Approximate values from a learned model for known or invented materials (not calculations)

ML-r2SCAN+rVV10 run on non-crystalline Al–Ge–Te (26 at.% Al, 12 at.% Ge and 62 at.% Te) (remark: a learned potential made the glass) finished: Young's modulus = 26.1 GPa
ML-r2SCAN+rVV10 run on (11-1)-oriented Be2Si2As3P surface (C2) finished: surface energy per unit area = 1.21 J/m²
ML-r2SCAN with HSE06 band edges run on VN on 6H-SiC(0001) (remark: this method failed a lab check) finished: n-type SBH = 1.56 eV
ML-r²SCAN run on non-crystalline La0.44Ta0.4Al0.16Ox (remark: a learned potential made the glass) finished: dielectric constant κ (static) = 19.6
ML-r²SCAN run on TiSb2 (Pnma) finished: average linear thermal expansion coefficient at 300 K = 12.5 ppm/K
ML-r²SCAN run on a-ZrO2 with a largely disordered Bi metal gate, with 4.5 interfacial O atoms per nm² (remark: a learned potential made the glass) finished: work of separation W_sep without relaxation = 2.36 J/m²
ML-r²SCAN run on Ni3Sn4 on GaP(110) finished: interface energy E_int = 0.94 J/m²
ML-r²SCAN run on ordered In0.5Ga0.5As (P-4m2), (Ga_In + In_Ga) defect complex, charge: 0 finished: swap energy ΔE_swap for two nearby atoms = -0.10 eV
ML-r2SCAN+rVV10 run on Cmcm VB(010) on Pnma SrCO3(101) (remark: this method failed a lab check) finished: work of separation = 1.02 J/m²
ML-r²SCAN run on Sc3RhIn2 (I4/m) finished: predicted band gap = 0.00 eV
ML-r²SCAN run on Ti2SbN (P6_3/mmc) finished: Drude plasma frequency = 4.62 eV
ML-r2SCAN+rVV10 run on non-crystalline Ge-Si-La-O-N (cation ratio Ge:Si:La = 53:26:21, N/(N+O) = 0.32) (remark: a learned potential made the glass) finished: Young's modulus = 91 GPa